ML estimates for possibly hypothetical materials (not simulated directly)

- Zn2HgS3 (Fdd2), substitutional Al on the Zn site (Al_Zn): ML-r²SCAN with HSE06 band edges (remark: further charges may be stable) (0/+1) CTL above the VBM 2.08 eV
- ordered Ge0.5Si0.5O2 (P3_121), substitutional Br on the O site (Br_O): ML-r²SCAN with HSE06 band edges (remark: further charges may be stable) (0/+1) CTL above the VBM 4.67 eV